Wherever a method is named below, the value is a machine-learned estimate of what it would give, not a calculation or measurement. Some random noise has been added.

For Ni3Ge on Ge(110) with substitutional Ga at the interface (remark: an idealized interface), the segregation energy (minimum dopant energy over interface sites minus its energy within the semiconductor) expected from ML-estimated DFT (r2SCAN) is -0.40 eV.
Question: For the YGa/Si(111) heterointerface hosting an extra Al atom between lattice sites (remark: an idealized interface), what is the solute segregation energy (energy with the dopant at its preferred interface site less that with it in the semiconductor) in ML-estimated DFT (r2SCAN)? Answer: -3.5 eV.
For Sn substituting for Ge at the buried interface of Cr3Ge-covered Ge(111) (remark: an idealized interface), the segregation energy (energy change on moving the dopant from inside the semiconductor to its most stable interface site) at the ML-estimated DFT (r2SCAN) level of theory is about -0.5 eV.
We consider the NbIr/SiGe(100) heterointerface hosting a substitutional Se atom (remark: an idealized interface), for which the ML-estimated DFT (r2SCAN) dopant segregation energy is -1.29 eV.
Our ML-estimated DFT (r2SCAN) estimate of the interfacial dopant segregation energy for P on the Si sublattice at the interface of PtGe2 on Si(100) (remark: an idealized interface) is -1.3 eV.
The best-site segregation energy (interface minus semiconductor interior) for Sn on a host lattice site placed at the HfOs-on-Si(110) interface (remark: an idealized interface), according to ML-estimated DFT (r2SCAN), is about 0.2 eV.
We report the ML-estimated DFT (r2SCAN) energy of segregation (dopant at the optimal interface site minus dopant in the semiconductor) for the Na interstitial in the interfacial region of Co/SiGe(110) (remark: an idealized interface) as -1.2 eV.
